Estimated by a model fitted to DFT

Fm-3m Al(111) on Cmcm SrSn(010) | surrogate r2SCAN+rVV10 | separation work 0.9 J m-2
SrHg(110) (Pm$\bar{3}$m) with a Co$_2$FeAl(110) (Fm$\bar{3}$m) overlayer | surrogate r2SCAN+rVV10 | separation work 2.2 J m-2